Estimated by a model fitted to DFT

At the ML-predicted HSE06 level, a missing N atom beside Ga on the B site in h-BN shows a charge-conserving binding energy for Ga_B(0) + v_N(+1) → Ga_B–v_N(+1) of 2.71 eV.
At the ML-predicted HSE06 level, Nb on the Hf sublattice next to an extra Mn atom between lattice sites in monoclinic HfO2 (P21/c) shows a fixed-charge binding energy for Nb_Hf(0) + Mn_i(-1) → Nb_Hf–Mn_i(-1) of 0.55 eV.
At the estimated HSE06 level, Cu on Ga's site next to interstitial H in wurtzite GaN shows a binding energy with the Fermi level at the conduction band's bottom of 1.48 eV.
According to ML-HSE06, Ge on Ga's site next to interstitial Ni in zinc-blende GaAs (F-43m) has a binding energy of the pair in charge state +1 of 0.06 eV.
According to ML-HSE06, the Li_Al-Li_Al pair in α-Al2O3 has a binding energy when E_F lies at the conduction band's bottom of -1.89 eV.
At the surrogate HSE06 level, a nearest-neighbor pair of phosphorus on the aluminum site and a Lu_Al substitution in wurtzite AlN (P63mc) shows an energy lowering upon pairing, Lu_Al(0) + P_Al(-2) → Lu_Al–P_Al(-2) of 0.79 eV.
According to surrogate HSE06, the Ga_Si-Te_O pair in α-quartz SiO2 has a Fermi-level-dependent binding energy at the conduction band's bottom of 0.34 eV.
According to ML-estimated HSE06, O occupying one C site with Mg on the C sublattice as its nearest neighbour in 3C-SiC has a binding energy (positive if they attract) (Mg_C(-1) + O_C(+2) → Mg_C–O_C(+1)) of 1.97 eV.
At the estimated HSE06 level, Ti on O's site next to W on Ti's site in anatase TiO2 shows a Fermi-level-dependent binding energy at the host's own trapped hole's level of -1.01 eV.
At the ML-HSE06 level, a vacancy left by a missing O atom adjacent to substitutional Ag on the Zn site in wurtzite ZnO (P63mc) shows a binding energy (positive if they attract) (between neutral defects) of 1.59 eV.
At the surrogate HSE06 level, interstitial C beside a Mg atom occupying an In site in zinc-blende InP (F-43m) shows an energy released by the reaction Mg_In(-1) + C_i(+1) → Mg_In–C_i(0) of 0.82 eV.
According to estimated HSE06, the N_Ge-Zn_Ge complex in germanium has a binding energy for all-neutral constituents of 1.72 eV.
At the surrogate HSE06 hybrid DFT level, a pair made of Si on the Zn site and interstitial vanadium in monoclinic InGaZnO₄ (No. 10) (an ordered alloy) shows an Eb for Si_Zn²⁺ + vanadiumᵢ²⁺ → (Si_Zn-vanadiumᵢ)⁴⁺ (positive if bound) of -1.13 eV.
At the ML-estimated HSE06 level, Re on Si's site next to interstitial vanadium (V, which isn't a vacancy) in diamond cubic Si (Fd-3m) shows a pair binding energy (positive means attraction) for neutral pair from neutral constituents of 1.29 eV.
According to ML-estimated HSE06, a Cd_Hf substitution paired with lanthanum replacing a hafnium atom in HfZrO4 (Pc) (an ordered alloy) has a complex binding energy with E_F at the host's own trapped hole's level of 0.61 eV.